Surrogate-model predictions

When a CuAu(001)/IrSi(011) stack is calculated with ML-predicted r²SCAN+rVV10, the work of separation is 3.32 J/m².
When an Y3Ge5(010)/BaAl2Te4(100) stack is calculated with ML-predicted r²SCAN+rVV10 (remark: this method failed a lab check: work of separation), the work of separation is 0.52 J/m².